Approximate values from a learned model

Task: estimate the ML-HSE06 + spin-orbit coupling result for the interface of indium phosphide with AlxGa1−xSb (x = 0.75), coherently strained to (001)-oriented GaP0.3125Sb0.6875 (remark: this method failed a lab check).
Answer: barrier height for electrons going from the first layer to the second layer 0.61 eV

Q: What does ML-HSE06 + spin-orbit coupling give for the interface of AlxGa1−xN (x = 0.6875) with In0.0625Al0.375Ga0.5625N, coherently strained to (0001)-oriented GaN (remark: this method failed a lab check)?
A: The barrier height for electrons going from the first layer to the second layer is -0.60 eV.

Task: estimate the ML-HSE06 + spin-orbit coupling result for the interface of InxGa1−xAs (x = 0.8125) with CdS1−xTex (x = 0.25), coherently strained to (001)-oriented GaAs0.0625Sb0.9375 (remark: this method failed a lab check).
Answer: barrier height for electrons going from the first layer to the second layer 0.43 eV

Task: estimate the ML-HSE06 + spin-orbit coupling result for In0.6875Ga0.3125As0.625Sb0.375/InAs on InP(001) (remark: this method failed a lab check).
Answer: barrier height for electrons going from the first layer to the second layer -0.27 eV

Task: estimate the ML-HSE06 + spin-orbit coupling result for the interface of GaAs0.3125P0.5Sb0.1875 with AlxGa1−xP (x = 0.9375), coherently strained to (001)-oriented GaP (remark: this method failed a lab check).
Answer: barrier height for electrons going from the first layer to the second layer -0.43 eV

Task: estimate the ML-HSE06 + spin-orbit coupling result for MgS0.9375Se0.0625/Ge on Zn0.75Cd0.25Se(001) (remark: this method failed a lab check).
Answer: barrier height for electrons going from the first layer to the second layer -0.64 eV

Q: What does ML-HSE06 + spin-orbit coupling give for the interface of Si1−xSnx (x = 0.09375) with AlAs1−xPx (x = 0.6875), coherently strained to (110)-oriented GaAs (remark: this method failed a lab check)?
A: The barrier height for electrons going from the first layer to the second layer is 0.15 eV.

Task: estimate the ML-HSE06 + spin-orbit coupling result for the interface of InxAl1−xSb (x = 0.3125) with AlxGa1−xSb (x = 0.125), coherently strained to (110)-oriented CdSe0.625Te0.375 (remark: this method failed a lab check).
Answer: barrier height for electrons going from the first layer to the second layer -0.61 eV

Task: estimate the ML-HSE06 + spin-orbit coupling result for the interface of cadmium telluride with Zn0.1875Cd0.0625Mg0.75Te, coherently strained to (001)-oriented Hg0.25Mg0.75Se (remark: this method failed a lab check).
Answer: barrier height for electrons going from the first layer to the second layer 0.70 eV

Q: What does ML-HSE06 + spin-orbit coupling give for GaAs/GaAs0.4375Sb0.5625 on GaAs(001) (remark: this method failed a lab check)?
A: The barrier height for electrons going from the first layer to the second layer is 0.20 eV.

Q: What does ML-HSE06 + spin-orbit coupling give for the interface of AlxGa1−xAs (x = 0.9375) with aluminum phosphide, coherently strained to (001)-oriented GaAs (remark: this method failed a lab check)?
A: The barrier height for electrons going from the first layer to the second layer is -0.48 eV.

Q: What does ML-HSE06 + spin-orbit coupling give for the interface of InxAl1−xSb (x = 0.1875) with In0.5Ga0.5As0.875Sb0.125, coherently strained to (001)-oriented GaSb (remark: this method failed a lab check)?
A: The barrier height for electrons going from the first layer to the second layer is -1.28 eV.